| Compound | Theory | Energy per unit interface area [J m-2] |
|---|---|---|
| Sc3In–Si(100) interface, with interfacial Be | ML-r²SCAN | -0.56 |
| YS on GaAs(001) | ML-r²SCAN | 0.19 |
| Pt2Sn3–ZnO(10-10) interface | ML-r²SCAN | 1.05 |
| Sc3CoC4–AlAs(110) interface | ML-r²SCAN | 0.21 |
| MnAs–GaN(0001) interface | ML-r²SCAN | 2.34 |
| HfMo2–GaSb(100) interface | ML-r²SCAN | 0.63 |
| Sc5Sn3–6H-SiC(0001) interface | ML-r²SCAN | 1.45 |
| PtGe2–SiGe(110) interface | ML-r²SCAN | 0.72 |